Q: What does ML-r²SCAN give for Hf₅Rh₄Pd (P4/mmm, #123)?
A: The reflectance at 550 nm is 43 %.

Task: estimate the ML-r²SCAN result for SmZr₃Ta₂Nb₂Ga₆ (C2/m, #12).
Answer: reflectance at 550 nm 49 %

Task: estimate the ML-r²SCAN result for Ba₂W₂Al (C2/c, #15).
Answer: reflectance at 550 nm 47 %

Task: estimate the ML-r²SCAN result for Ge₂Pd₅Cu (Pbam, #55).
Answer: reflectance at 550 nm 62 %